Estimates, from a fitted model

Columns: ML-estimated band-gap energy [electron volts]; ML-estimated bulk modulus K [GPa]; ML-estimated melting point [kelvin]
Mo₃Cs₂MnO₁₁ is 2.56, 30, 1148
Bi₅CuTbO₁₀ is 1.85, 72, 1279
Ag2In2TeO3 is 0.98, 80, 1322
HfCr₂Se₅ is 0.62, 53, 1534
Be0.12LaP3Zn2.88 is 0.47, 72, 1473
Mo₀.₉S₂Sb₀.₁ is 1.69, 53, 1436
TbAsS₀.₀₆O₂.₉₄ is 3.41, 100, 1409
SnCdK₂O₄ is 3.34, 80, 1552
SeF₆ (Pnma) is 6.88, 7.1, 157
SnHg₆Sc₀.₄As₃.₆Br₆ is 1.70, 26, 656
Hf₀.₂Ge₀.₈S₃ is 2.49, 17, 864
CuSm₂CsTe₄ is 1.02, 33, 1396
GaAs₀.₆₈Sb₀.₃₂ is 0.89, 68, 1210
Cs₂Zn₀.₈Hg₀.₂Ge₃Te₈ is 1.09, 16, 828
Na₄MgSn₂Se₆ is 1.98, 29, 966
In₁.₄₁Ga₀.₅₉CuS₃.₅ is 1.71, 64, 1239
Si₀.₂₈Ge₀.₇₂ is 0.96, 80, 1110
LaNaRb₂Br₆ is 5.21, 15, 924
HoTlSe2 is 1.50, 43, 1564
Pb₁₂Ta₉O₂₀Cl₂₉ is 3.62, 38, 982
Sc₂BaGeSe₆ is 1.52, 45, 1395
Cs2Ag7S2F3 is 1.89, 36, 942
Mn₀.₉₈Cu₀.₀₂S is 3.18, 62, 1767
Hf₀.₉₄Y₀.₀₆O₂ is 5.88, 200, 2634
EuSm₁.₈Dy₀.₂S₄ is 1.62, 72, 1926
Ru0.94S1.9Br0.06 is 1.38, 180, 1784
EuV₂Cr₀.₀₄Bi₀.₉₆O₈ is 2.65, 100, 1517
Sr₀.₈₅Ba₀.₁₅MgSnSe₄ is 1.97, 33, 1238
N₂H₈CuCl₃.₉₂O₀.₀₈ is 2.82, 20, 474
CuSb₀.₀₅Hg₀.₉₅SeBr is 1.78, 32, 809
Sr₀.₇Ba₀.₃Te₂H₂O₈ is 3.67, 66, 1050
Mn₁.₉In₁.₁O₄ is 2.03, 160, 1808